Machine-learning estimates, not calculations

{"compound": "monoclinic HfO2", "system": "Sr-Mn pair (Sr(Hf)–Mn(i))", "method": "ML-HSE", "E_bind (positive if bound) for neutral defects [eV]": 5.15}
{"compound": "MgO", "space_group": "Fm-3m", "system": "Y on Mg's site next to a vacancy of O", "method": "surrogate HSE", "E_bind (positive if bound) for Fermi level at the valence band maximum [eV]": -1.14}
{"compound": "θ-Al2O3", "system": "In-Na pair (In(Al)–Na(i))", "method": "ML-HSE", "E_bind (positive if bound) for In(Al)[0] + Na(i)[+1] → (In(Al)-Na(i))[+1] [eV]": 0.07}
{"compound": "3C-SiC", "space_group": "F-43m, cubic", "system": "Cr-Li pair (Cr(i)–Li(i))", "method": "surrogate HSE", "E_bind (positive if bound) for Cr(i)[+2] + Li(i)[+1] → (Cr(i)-Li(i))[+3] [eV]": -0.58}
{"compound": "2H-MoS2", "space_group": "P6_3/mmc, hexagonal", "system": "In-Zr pair (In(Mo)–Zr(Mo))", "method": "estimated HSE", "E_bind (positive if bound) for neutral defects [eV]": -0.01}
{"compound": "diamond cubic Si", "space_group": "Fd-3m", "system": "interstitial F next to interstitial N", "method": "estimated HSE", "E_bind (positive if bound) for neutral defects [eV]": 2.43}
{"compound": "low quartz (SiO2)", "system": "Fe-vacancy pair (Fe(Si)–V(O))", "method": "ML-predicted HSE", "E_bind (positive if bound) for Fermi level at the conduction band minimum [eV]": 0.69}
{"compound": "monoclinic ZrO2", "space_group": "P21/c", "system": "C on Zr's site next to Cl on O's site", "method": "ML-HSE", "E_bind (positive if bound) for C(Zr)[0] + Cl(O)[+1] → (C(Zr)-Cl(O))[+1] [eV]": 1.98}
{"compound": "cubic ZnTe", "space_group": "F-43m, cubic", "system": "Ga-S pair (Ga(Zn)–S(Te))", "method": "estimated HSE", "E_bind (positive if bound) for Fermi level at the conduction band minimum [eV]": 0.38}
{"compound": "wurtzite GaN", "system": "Ge-Zn pair (Ge(Ga)–Zn(Ga))", "method": "estimated HSE", "E_bind (positive if bound) for neutral defects [eV]": 3.38}
{"compound": "BN", "space_group": "F-43m", "system": "C on N's site next to Li on B's site", "method": "estimated HSE", "E_bind (positive if bound) for C(N)[-1] + Li(B)[-1] → (C(N)-Li(B))[-2] [eV]": -0.4}
{"compound": "zinc-blende InP", "system": "Re-H pair (Re(In)–H(i))", "method": "surrogate HSE", "E_bind (positive if bound) for Re(In)[+1] + H(i)[+1] → (Re(In)-H(i))[+2] [eV]": -0.04}
{"compound": "beta-Si3N4", "space_group": "P6_3/m, hexagonal", "system": "C-Cd pair (C(N)–Cd(Si))", "method": "surrogate HSE", "E_bind (positive if bound) for C(N)[+1] + Cd(Si)[+1] → (C(N)-Cd(Si))[+2] [eV]": 2.72}
{"compound": "zinc-blende Si0.5Ge0.5", "system": "As-Se pair (As(Ge)–Se(Ge)), ordered alloy phase", "method": "ML-HSE", "E_bind (positive if bound) for As(Ge)[+1] + Se(Ge)[0] + e⁻ → (As(Ge)-Se(Ge))[0] [eV]": 0.3}
{"compound": "hexagonal La2O3", "space_group": "P-3m1", "system": "Mg on La's site next to Re on La's site", "method": "estimated HSE", "E_bind (positive if bound) for Mg(La)[-1] + Re(La)[0] → (Mg(La)-Re(La))[-1] [eV]": 0.24}
{"compound": "diamond-cubic Ge", "system": "Cl-In pair (Cl(Ge)–In(Ge))", "method": "ML-HSE", "E_bind (positive if bound) for Fermi level in the middle of the gap [eV]": 1.4}